These calculated values have been blurred a little, so none is exact

| Compound | Symmetry | Case | Method | Binding energy (positive if they attract) (Fermi level at the conduction band's bottom) [eV] |
|---|---|---|---|---|
| monoclinic HfO2 | P21/c | nearest-neighbour pair of the Ba_Hf substitutional defect and the Nb-on-Hf substitution | approximate HSE06 | -0.07 |